Predictions of a model fitted to DFT for possibly hypothetical materials (not simulated directly).

NaLaSi2O6 (C2/c) / ML-HSE06 hybrid DFT / density ρ 3.75 g cm⁻³
Sr4Pr3Pd10Pt13Rh3 (No. 1) / ML-r2SCAN meta-GGA / shear sound velocity 2.13 km s⁻¹
YAg5Rh4 (P4/mmm) / ML-r2SCAN meta-GGA / average interband ε₂ between 800 and 2500 nm 43.2
Sr2GeAs2 (Cmc21) / ML-r2SCAN shifted to the HSE06 gap / threshold energy for direct absorption of 1 per micrometer 1.07 eV
TiIr2Au6O9 (No. 38) / ML-r2SCAN meta-GGA / spin polarization P of the electric current -15 %
CaAgTeF (No. 129) / ML-r2SCAN meta-GGA / κ_min 0.590 W m-1 K-1
C6H4N2O2S3 (No. 14) / ML-r2SCAN+rVV10 shifted to the HSE06 gap / threshold energy for direct absorption of 1 per micrometer 2.54 eV
Ti2Te3 (No. 9) / ML-r2SCAN meta-GGA / elastic constant C12 24 GPa
Ta2TiC (R-3m) / ML-r2SCAN meta-GGA / reflectance at the local minimum of the reflection spectrum 44.4 %
BaSr2Ca3S6 (No. 2), at 300 K / ML-r2SCAN+rVV10 / v_median of heat-carrying phonons 2.76 km s⁻¹
Sr2TeRuO6 (No. 12) / ML-r2SCAN meta-GGA / largest on-site spin moment (sphere-integrated) 1.09 μ_B
AuCoS2 (No. 166), (01-15) face, from the bulk band edges / ML-r2SCAN meta-GGA / conduction band minimum below the vacuum level 4.88 eV
C14H16O5 (No. 2) / ML-r2SCAN+rVV10 / ν 0.309
CaSr2O4 (P2/c) / ML-r2SCAN+U shifted to the HSE06 gap / direct optical absorption coefficient α at λ = 589 nm 0.0 per μm
Pm-3m VIr3(110) on R3c ZnSnO3(11-20) / ML-r2SCAN+rVV10 / interfacial dipole shift -1.20 eV
KAgZrS3 (No. 11) / ML-r2SCAN meta-GGA / r2SCAN band gap without spin-orbit coupling 1.05 eV